Estimates, from a fitted model

Columns: ML-estimated high-frequency permittivity; ML-estimated shear modulus [GPa]; ML-estimated thermal conductivity [W/(cm K)]; ML-estimated bulk modulus [GPa]; ML-estimated enthalpy of formation from the elements [eV/atom]
KGaIn2O5: 3.51, 47.6, 0.049, 112, -2.00
CsGe3Br13: 3.49, 5.1, 0.0052, 9.0, -0.91
ZnCr6Fe3Te13: 14.4, 24.0, 0.016, 46.6, -0.34
Ti0.85Mn0.15O2: 6.2, 91, 0.039, 196, -3.07
LiLa3F10: 2.48, 37.3, 0.025, 83, -4.24
AlS: 5.9, 21.3, 0.12, 31.9, -1.22
FeBi2S4: 11.2, 19.6, 0.011, 40.0, -0.42
RbEuTl3Sb4: 15.1, 12.4, 0.018, 27.8, -0.43
Yb2SF10: 2.09, 18.4, 0.014, 33.4, -3.23
KGeMoO5: 3.49, 32.3, 0.024, 57, -2.06
Fe2W3O8: 5.7, 62, 0.053, 154, -1.85
CaNi0.08Mg0.92C2O6: 2.65, 48.7, 0.055, 99, -2.37
CaLaAlO4: 3.90, 85, 0.036, 147, -3.60
Y2Se3: 6.4, 25.8, 0.026, 55, -2.14
Fe2HgS4: 8.5, 18.1, 0.028, 43.4, -0.47
Ba2Mg2Fe12S22: 8.7, 22.1, 0.027, 47.1, -0.83